* Ba2ZnUO6 (P21/c): ML-GGA-PBEsol ΔHf -2.82 eV/atom